Surrogate-model predictions

Im-3m Nb(111) on P42/mnm Ti2N(110) by surrogate r2SCAN+rVV10 -> work of separation (WoS) 3.98 J/m2
film of Ac(100) [Fm-3m] on Nb₃Ge(100) [Pm-3n] by surrogate r2SCAN+rVV10 -> work of separation (WoS) 2.4 J/m2
P42/mnm SnO2(110) on C2/m CuNbO3(110) by surrogate r2SCAN+rVV10 -> work of separation (WoS) 1.75 J/m2
film of YGe₃(010) [Cmcm] on Ba₂TiO₄(001) [P2₁/c] by surrogate r2SCAN+rVV10 (remark: this method failed a lab check: work of separation) -> work of separation (WoS) 0.92 J/m2
film of CrSb(10-10) [P6₃/mmc] on PdSe₂(001) [Pbca] by surrogate r2SCAN+rVV10 (remark: this method failed a lab check: work of separation) -> work of separation (WoS) 0.74 J/m2
film of Tb(10-10) [P6₃/mmc] on FeCo(110) [Pm-3m] by surrogate r2SCAN+rVV10 -> work of separation (WoS) 3.75 J/m2
LiYF₄(101)–Pt(001) interface by surrogate r2SCAN+rVV10 (remark: this method failed a lab check: a work of adhesion's change between two substrates) -> interfacial cleavage energy 0.54 J/m2
P212121 Ag2SiO3(001) on Fm-3m ZrO2(111) by surrogate r2SCAN+rVV10 -> work of separation (WoS) 0.62 J/m2
Fd-3m ZnGa2O4(110) on R-3m Ba3Nb2O8(01-12) by surrogate r2SCAN+rVV10 -> work of separation (WoS) 1.47 J/m2
P63/mmc BaNiO3(10-10) on R-3m MgCN2(11-20) by surrogate r2SCAN+rVV10 -> work of separation (WoS) 0.5 J/m2
I4/mmm Ba2ZnN2(101) on P42/mnm ZnF2(110) by surrogate r2SCAN+rVV10 -> work of separation (WoS) 0.69 J/m2
film of CoSi₂(111) [Fm-3m] on ZnS(111)A [F-43m] by surrogate r2SCAN+rVV10 (remark: this method failed a lab check: work of separation) -> work of separation (WoS) 1.1 J/m2
film of TiN(100) [Fm-3m] on CaMg₂As₂(0001) [P-3m1] by surrogate r2SCAN+rVV10 (remark: this method failed a lab check: work of separation) -> work of separation (WoS) 0.81 J/m2
film of Cr₂AlC(10-10) [P6₃/mmc] on IrAs₃(110) [Im-3] by surrogate r2SCAN+rVV10 (remark: this method failed a lab check: work of separation) -> work of separation (WoS) 2.03 J/m2
film of Nb₂GaC(0001) [P6₃/mmc] on Hf₅Al₃N(0001) [P6₃/mcm] by surrogate r2SCAN+rVV10 -> work of separation (WoS) 4.74 J/m2
film of VRh₃(100) [Pm-3m] on K₂PtS₂(011) [Immm] by surrogate r2SCAN+rVV10 (remark: this method failed a lab check: work of separation) -> work of separation (WoS) 1.32 J/m2